Properties predicted by machine learning (not simulated directly).

According to ML-r2SCAN+rVV10, BSe (space group No. 166) has a hole effective mass mh* of 0.50 m₀. According to ML-r2SCAN+rVV10, ordered CdSe0.5S0.5(10-10) surface (space group No. 156) has a surface energy σ of 0.46 J m⁻². According to ML-DFT-r2SCAN, SrAu2Ga2 (space group No. 139) has an electron-phonon resistivity at 300 K of 24.4 micro-ohm cm. According to ML-r2SCAN+rVV10 with HSE06 band edges, a tetragonal Zr3GeO8(001)/rhombohedral Ca2PI(0001) stack has a valence band offset (film relative to the substrate) of -3.07 eV. According to ML-DFT-r2SCAN, the (110) surface of CuRu (space group Pm-3m) has a vacuum work function of 4.90 eV. According to ML-r2SCAN+rVV10, monoclinic CuAl(11-2)/monoclinic Y2SiO5(20-1) (remark: this method failed a lab check) has a W_sep of 1.32 J m⁻². According to ML-DFT-r2SCAN, amorphous Cu62Y33Ti5 oxide (remark: a learned potential made the glass) has a dielectric constant κ (static) of 16.5. According to ML-r2SCAN+rVV10, tetragonal TmOI(001)/tetragonal BaTiO3(100) (remark: this method failed a lab check) has a W_sep of 0.39 J m⁻². According to ML-DFT-r2SCAN, Ba3SrCaZn9Ni3 (space group Cm) has an E_f of -0.19 eV per atom. At the ML-DFT-r2SCAN level, La22InNi2Ir6Rh8 (space group No. 6) shows an E_f of -0.69 eV per atom. At the ML-DFT-HSE06 level, GdY7O12 (space group No. 24) shows an optical permittivity ε_opt of 3.56. According to ML-DFT-r2SCAN, Y2RhGe2(010) surface (space group No. 65) has a vacuum work function of 2.87 eV. According to ML-DFT-r2SCAN, crystalline MoBiN2 on amorphous HfSiO4 with 4.5 O/nm² between them (remark: a learned potential made the glass) has an unrelaxed interfacial separation energy per unit area of 1.95 J m⁻². According to ML-DFT-r2SCAN, SrMg3TiN4 (space group No. 8) has a shear modulus of elasticity of 69 GPa. According to ML-DFT-r2SCAN, Cu2IrO4(001) surface (space group No. 2) has a vacuum work function of 5.62 eV. At the ML-r2SCAN+rVV10 level, RbScS2 (space group No. 140) (300 K) shows a lattice thermal conductivity κ_pure of isotopically pure material of 2.64 W/m-K.